Ti (0001) on top of MgF2 (100)
functional: ML-r²SCAN+rVV10
remark: this method failed a lab check
separation work: 1.05 J m-2

TiAl(101) on LiF(110) (rock salt structure)
functional: ML-r²SCAN+rVV10
remark: this method failed a lab check
separation work: 0.68 J m-2

Os (0001) on top of TaC (110)
functional: ML-r²SCAN+rVV10
remark: this method failed a lab check
separation work: 5.26 J m-2

Zn (0001) on top of TaN-terminated Ta2N (−12−11)
functional: ML-r²SCAN+rVV10
remark: this method failed a lab check
separation work: 2.58 J m-2

Ca (001) on top of MgTiO3 (10−14)
functional: ML-r²SCAN+rVV10
remark: this method failed a lab check
separation work: 1.38 J m-2

Pt3Sn (111) on top of Si-terminated CoSi (111)
functional: ML-r²SCAN+rVV10
remark: this method failed a lab check
separation work: 3.21 J m-2

Sb (0001) on top of LaScO3 (010)
functional: ML-r²SCAN+rVV10
remark: this method failed a lab check
separation work: 0.79 J m-2

Ir(111) on ReB2(11−20) (rhenium diboride structure)
functional: ML-r²SCAN+rVV10
remark: this method failed a lab check
separation work: 5.39 J m-2